Q: What does ML-r2SCAN+rVV10 give for Ga₆GeTe₁₀ [C2] (at a temperature of 300 K)?
A: The percentage contribution of four-phonon processes to the scattering of heat-carrying phonons is 11.5.

Task: estimate the ML-r2SCAN+rVV10 shifted to the HSE06 gap result for Hf₁₂H₃₂C₁₂S₅N₄O₅ [Pm].
Answer: Δn (long-wavelength limit) 0.110

Task: estimate the ML-r2SCAN+rVV10 result for BaAg₃As₂ [C2/m].
Answer: maximum Drude plasma frequency 2.96 eV

Task: estimate the ML-r²SCAN result for NaBaAs [P4/nmm].
Answer: ρ_calc 4.30 g/cc

Q: What does ML-r2SCAN with HSE06 band edges give for interstitial Sn in RaSrHfSnO6 [F-43m] (in the growth that favours it most) (remark: further charges may be stable)?
A: The E_form at the VBM (q = 0) is 7.65 eV.

Task: estimate the ML-r²SCAN result for Nb₂Rh₃Mg [P4/mmm].
Answer: real dielectric function ε1(633 nm) -3.6

Q: What does ML-r²SCAN give for Ca₂NiRh₂ [Cmce]?
A: The free-carrier plasma energy without interband screening is 3.52 eV.

Task: estimate the ML-r²SCAN result for Ag₅Ga₂Sn₂ [Cmce].
Answer: R(550 nm) 74.5 %

Task: estimate the ML-r2SCAN+rVV10 with HSE06 band edges result for Sn on In's site in AgInGeTe4 [I-4] (in the growth that favours it most) (remark: further charges may be stable).
Answer: E_form at the VBM (q = -1) 1.59 eV

Task: estimate the ML-r²SCAN result for CaIr₂Al₉ [I4₁/amd].
Answer: imaginary permittivity ε″ at 633 nm 26.5

Q: What does ML-r2SCAN shifted to the HSE06 gap give for KTi(CO₃)(VO₄) [P4/mmm]?
A: The Δn (long-wavelength limit) is 0.111.

Q: What does ML-r2SCAN+rVV10 give for CuSn2Te11 [P42/mnm]?
A: The hyperbolic window width is 0.000 eV.

Q: What does ML-r2SCAN+rVV10 shifted to the HSE06 gap give for C₁₆H₁₁AgN₄S₃ [P1̄]?
A: The n∞ is 1.93.

Q: What does ML-r2SCAN+rVV10 give for Bi₅In₃ [I4/mcm]?
A: The E-modulus is 26.1 GPa.

Task: estimate the ML-r²SCAN result for gadolinium stannate [Fd3̄m].
Answer: total IR intensity 8628 km/mol

Q: What does ML-r2SCAN with HSE06 band edges give for interstitial sulfur (Sᵢ) in CaSeS₄ [I4₁/a] (remark: further charges may be stable)?
A: The transition level ε(1+/0) measured down from the CBM is 1.61 eV.

Q: What does ML-r²SCAN give for La₃Ir [Pnma]?
A: The ε2^inter(1.5 eV) is 27.2.

Task: estimate the ML-r2SCAN+U result for Ni₃(GaO₃)₂ [Pnnm] (at a temperature of 300 K).
Answer: heat-capacity-weighted phonon–phonon linewidth in per cent of frequency 1.62

Task: estimate the ML-r²SCAN result for SrNiOS [P6₃mc].
Answer: m* of holes parallel to the (001) plane 3.4 mₑ

Task: estimate the ML-r²SCAN result for Y4RhPd2In [R-3m].
Answer: wavelength of the dip in reflectivity 458 nm

Task: estimate the ML-r²SCAN result for Fe₃Pd₁₂Hf [I23].
Answer: Js 0.630 T

Task: estimate the ML-r²SCAN result for BaPtCu₂ [Pnma].
Answer: absorption cross section per particle volume (C_abs/V) for a small sphere immersed in water, 400 to 700 nm 18.0 μm²/μm³

Task: estimate the ML-r²SCAN result for RuRh2Si4 [I4122].
Answer: ε2^inter(2 eV) 13.5

Q: What does ML-r²SCAN give for Pd₄Sn₅Al [C2/m]?
A: The R(633 nm) is 66.0 %.